Calculated results with some random noise added

At the approximate HSE level, hafnium-site aluminum paired with hafnium-site silicon (Al_{Hf}–Si_{Hf}) in polar orthorhombic hafnia (Pca2_1, no. 29) shows an ε(3-/-) − Ev of 4.65 eV.